## MnAlTaO5 (space group Pnnm)
ML-HSE06 results
electronic polarisability: 10.7 Å³ per formula unit

## yttrium nitride (YN) (space group F-43m)
ML-HSE06 results
electronic polarisability: 5.41 Å³ per formula unit

## Ba2La2O5 (space group P21/c)
ML-r2SCAN results
electronic polarisability: 20.2 Å³ per formula unit

## Ag6AsPS8 (space group I-42m)
ML-r2SCAN results
electronic polarisability: 57.9 Å³ per formula unit

## Ca5V3Si5As2O25 (space group C2/c)
ML-HSE06 results
electronic polarisability: 42.5 Å³ per formula unit

## NdNbO3 (space group P-1)
ML-HSE06 results
electronic polarisability: 10.3 Å³ per formula unit

## BaRhBiO6 (space group P312)
ML-HSE06 results
electronic polarisability: 22.2 Å³ per formula unit

## Rb2PtSe2 (space group Cmc21)
ML-HSE06 results
electronic polarisability: 20.6 Å³ per formula unit

## I2Cd3O8 (space group I213)
ML-r2SCAN+U and HSE06 results
electronic polarisability: 22.4 Å³ per formula unit

## CoNbO4 (space group Cmmm)
ML-HSE06 results
electronic polarisability: 9.2 Å³ per formula unit

## Na2Zn3Te4 (space group Ibam)
ML-r2SCAN results
electronic polarisability: 40.0 Å³ per formula unit

## Sr3In2O5Te (space group P4/mmm)
ML-HSE06 results
electronic polarisability: 26.9 Å³ per formula unit

## GeTa2O6 (space group Pbcn)
ML-r2SCAN+U and HSE06 results
electronic polarisability: 15.7 Å³ per formula unit

## Ba3MnAsOF10 (space group Cc)
ML-HSE06 results
electronic polarisability: 19.2 Å³ per formula unit

## Sr2Cu(HGeO3)2(GeO3)2 (space group P-1)
ML-r2SCAN and HSE06 results
electronic polarisability: 25.6 Å³ per formula unit

## DyAl2S4 (space group P4/nnc)
ML-HSE06 results
electronic polarisability: 22.6 Å³ per formula unit